Learned estimates of DFT results for known or invented materials (not calculations).

compound & symmetry & case & theory & specific-heat-weighted anharmonic phonon linewidth in percent of frequency \\
\hline
TlRhSe2 & C2/m & at 300 kelvin & ML-r2SCAN+rVV10 & 3.57 \\
Cr7CoGe3O16 & P-1 & at 300 kelvin & ML-r2SCAN+U & 0.80 \\
La2O2Se & P-3m1 & at 300 K & ML-r2SCAN & 1.37 \\
Rb2NaAlSb2 & Ibam & at 300 kelvin & ML-r2SCAN+rVV10 & 1.62 \\